Q: What does ML-r2SCAN with HSE06 band edges give for AuGa2 on GaN(10-10) (remark: this method failed a lab check)?
A: The n-type SBH is 1.0 eV.